# Approximate values from a learned model (not simulated directly)

formula	symmetry	functional	heat of formation [eV/atom]
Ag5MnSe5 (silver manganese selenide)	Cmcm	ML-DFT-r2SCAN	-0.19
TlCu6S4 (thallium copper sulfide)	I4/mmm	ML-DFT-r2SCAN	-0.22
intermetallic Fe5Ga6	Cmmm	ML-DFT-r2SCAN	-0.07
Y3BSe6	C2/m	ML-r2SCAN+rVV10	-1.60
Ba10Ti2OsAu	R3m	ML-DFT-r2SCAN	-0.02
Ca6C3Te2	R-3m	ML-DFT-r2SCAN	-0.79
Ca2GaGeP	P21/m	ML-DFT-r2SCAN	-0.85
CsMn2ScBr8	C2/m	ML-r2SCAN+U+rVV10	-1.58
NiFeO(SbO4)	C2/c	ML-DFT-r2SCAN	-1.47
MgBiAs (magnesium bismuth arsenide)	I212121	ML-r2SCAN+rVV10	-0.26
BaSr2AlSn2Pt3	P3m1	ML-DFT-r2SCAN	-0.90
BaCaCu2Ga2	C2/m	ML-r2SCAN+rVV10	-0.33